Estimated by a model fitted to DFT

estimated r²SCAN+rVV10 gives R3m GeTe(11-20) on Fm-3m KF(100) a work of separation of 0.2 J/m².

estimated r²SCAN+rVV10 gives a film of Pd (111) on SrIn<sub>2</sub>O<sub>4</sub> (001) (remark: this method failed a lab check: work of separation) a work of separation of 1.6 J/m².

estimated r²SCAN+rVV10 gives a film of TiSi (210) on YB<sub>2</sub> (10-11) a work of separation of 2.2 J/m².

estimated r²SCAN+rVV10 gives a film of YRh<sub>2</sub> (111) on Mo (110) a work of separation of 3.8 J/m².

estimated r²SCAN+rVV10 predicts that Cmcm CaAg(010) on Fm-3m LiF(100) (remark: this method failed a lab check: work of separation) has a work of separation of 0.5 J/m².

estimated r²SCAN+rVV10 predicts that a film of Na (110) on Cu<sub>2</sub>SiS<sub>3</sub> (010) (remark: this method failed a lab check: work of separation) has a work of separation of 1.2 J/m².

estimated r²SCAN+rVV10 predicts that a film of Al (110) on SrSnO<sub>3</sub> (001) (remark: this method failed a lab check: work of separation) has a work of separation of 2.4 J/m².

estimated r²SCAN+rVV10 gives a film of monoclinic Ga<sub>2</sub>O<sub>3</sub> (100) on BiO<sub>2</sub> (11-1) a work of separation of 0.6 J/m².

estimated r²SCAN+rVV10 gives a film of ZnO (10-10) on Mg<sub>2</sub>Si (111) a work of separation of 1.7 J/m².

estimated r²SCAN+rVV10 gives Fd-3m YNi2(100) on P63/mmc Ti2AlN(0001) a work of separation of 4.1 J/m².

estimated r²SCAN+rVV10 gives a film of Au (100) on B<sub>13</sub>C<sub>2</sub> (0001) a work of separation of 2.8 J/m².

estimated r²SCAN+rVV10 gives P42/mnm CrO2(100) on Fm-3m NbC(100) a work of separation of 1.9 J/m².